Output of a DFT surrogate for materials that may not exist (not calculations):

ML-DD-RSH-CAM run on Al3InSb4 in P-43m, Sb-on-In antisite (Sb(In)) (remark: further charges may be stable) finished: charge-state transition level (0/+1) referenced to the VBM = 1.00 eV
ML-r²SCAN with HSE06 band edges run on Sr2PO3N in Pnma, La on Sr's site (remark: further charges may be stable) finished: charge-state transition level (0/+1) referenced to the VBM = 4.58 eV
ML-r²SCAN with HSE06 band edges run on Ga2GeSe in I-42d, Ga-site Cr (Cr(Ga)) (remark: further charges may be stable) finished: charge-state transition level (0/+1) referenced to the VBM = 0.25 eV
ML-DD-RSH-CAM run on PZT 75/25 (Pb4Zr3TiO12) in C222_1, O monovacancy (V(O)) (remark: further charges may be stable) finished: charge-state transition level (0/+1) referenced to the VBM = 3.62 eV
ML-HSE06 run on InFeCu2S4 in I-42m, S-site O (O(S)) (remark: further charges may be stable) finished: charge-state transition level (0/+1) referenced to the VBM = 0.01 eV
ML-r²SCAN with HSE06 band edges run on yttrium orthoarsenate (YAsO4) in I4_1/amd, O-site Br (Br(O)) (remark: further charges may be stable) finished: charge-state transition level (0/+1) referenced to the VBM = 3.68 eV
ML-r²SCAN with HSE06 band edges run on Mg3SeO6 in R-3, Mg-site Al (Al(Mg)) (remark: further charges may be stable) finished: charge-state transition level (0/+1) referenced to the VBM = 4.02 eV
ML-HSE06 run on InPS4 in I-4, S-site As (As(S)) (remark: further charges may be stable) finished: charge-state transition level (0/+1) referenced to the VBM = 0.91 eV
ML-HSE06 run on Mg8B5N10F in Imma, N-on-B antisite (N(B)) (remark: further charges may be stable) finished: charge-state transition level (0/+1) referenced to the VBM = 1.77 eV
ML-DD-RSH-CAM run on Al4Be4CaSrN8 in P4/m, N self-interstitial (N(i)) (remark: further charges may be stable) finished: charge-state transition level (0/+1) referenced to the VBM = 1.65 eV
ML-r²SCAN with HSE06 band edges run on InIrZrMg in F-43m, In-site Ce (Ce(In)) (remark: further charges may be stable) finished: charge-state transition level (0/+1) referenced to the VBM = 0.60 eV
ML-HSE06 run on Zn2TeSe in P-4m2, Zn-site Li (Li(Zn)) (remark: further charges may be stable) finished: charge-state transition level (0/+1) referenced to the VBM = 0.01 eV
ML-r²SCAN with HSE06 band edges run on Mn3BaS4 in Ama2, Ba self-interstitial (Ba(i)) (remark: further charges may be stable) finished: charge-state transition level (0/+1) referenced to the VBM = 2.60 eV
ML-DD-RSH-CAM run on InMg2AgSe4 in I-42m, Mg-site Al (Al(Mg)) (remark: further charges may be stable) finished: charge-state transition level (0/+1) referenced to the VBM = 2.87 eV
ML-r²SCAN with HSE06 band edges run on CaCuO2 in C2/m, O vacancy (remark: further charges may be stable) finished: charge-state transition level (0/+1) referenced to the VBM = 1.45 eV
ML-HSE06 run on Fr2NaErF6 in Fm-3m, interstitial Er (remark: further charges may be stable; 4f levels left out) finished: charge-state transition level (0/+1) referenced to the VBM = 7.84 eV
ML-r²SCAN with HSE06 band edges run on CdAg2SiS4 in I-4, Si-on-S antisite (Si(S)) (remark: further charges may be stable) finished: charge-state transition level (0/+1) referenced to the VBM = 0.74 eV
ML-r²SCAN with HSE06 band edges run on TcOF2 in Pnna, Tc-site N (N(Tc)) (remark: further charges may be stable) finished: charge-state transition level (0/+1) referenced to the VBM = 0.85 eV
ML-r²SCAN with HSE06 band edges run on rocksalt-derived NbMg2N3 in C2/m, Nb self-interstitial (Nb(i)) (remark: further charges may be stable) finished: charge-state transition level (0/+1) referenced to the VBM = 1.83 eV
ML-DD-RSH-CAM run on MgO in P63mc, interstitial Mg (remark: further charges may be stable) finished: charge-state transition level (0/+1) referenced to the VBM = 7.31 eV
ML-r²SCAN+rVV10 with HSE06 band edges run on ZnS in F-43m, interstitial S (remark: further charges may be stable) finished: charge-state transition level (0/+1) referenced to the VBM = 0.66 eV
ML-r²SCAN+rVV10 with HSE06 band edges run on ZnHoCsTe3 in Cmcm, Ho-site Ce (Ce(Ho)) (remark: further charges may be stable; 4f levels left out) finished: charge-state transition level (0/+1) referenced to the VBM = 0.44 eV
ML-DD-RSH-CAM run on zinc carbodiimide (ZnCN2) in I-42d, Zn-site Cu (Cu(Zn)) (remark: further charges may be stable) finished: charge-state transition level (0/+1) referenced to the VBM = 1.10 eV
ML-r²SCAN with HSE06 band edges run on RuBiSe in P2_1/c, Se-site F (F(Se)) (remark: further charges may be stable) finished: charge-state transition level (0/+1) referenced to the VBM = 0.51 eV
ML-r²SCAN+rVV10 with HSE06 band edges run on HgMg3Te4 in P-43m, Mg-site Al (Al(Mg)) (remark: further charges may be stable) finished: charge-state transition level (0/+1) referenced to the VBM = 1.98 eV
ML-r²SCAN with HSE06 band edges run on Y4SiO8 in Pnma, O vacancy (remark: further charges may be stable) finished: charge-state transition level (0/+1) referenced to the VBM = 4.61 eV
ML-r²SCAN+rVV10 with HSE06 band edges run on Mg2BaAs2 in P-3m1, Ba-site K (K(Ba)) (remark: further charges may be stable) finished: charge-state transition level (0/+1) referenced to the VBM = 0.01 eV
ML-DD-RSH-CAM run on MgAu2F8 in P21/c, F vacancy (remark: further charges may be stable) finished: charge-state transition level (0/+1) referenced to the VBM = 3.40 eV
ML-r²SCAN+rVV10 with HSE06 band edges run on Bi2AlSb3 in Cc, Bi-site W (W(Bi)) (remark: further charges may be stable) finished: charge-state transition level (0/+1) referenced to the VBM = 0.15 eV
ML-r²SCAN with HSE06 band edges run on pyrite-type platinum dinitride, H interstitial (H(i)) (remark: further charges may be stable) finished: charge-state transition level (0/+1) referenced to the VBM = 1.40 eV
ML-DD-RSH-CAM run on Hf2Al2O7 in Fd-3m, O monovacancy (V(O)) (remark: further charges may be stable) finished: charge-state transition level (0/+1) referenced to the VBM = 4.96 eV
ML-r²SCAN with HSE06 band edges run on In3Ga2BiTe6S3 in P212121, Bi on Te's site (remark: further charges may be stable) finished: charge-state transition level (0/+1) referenced to the VBM = 0.48 eV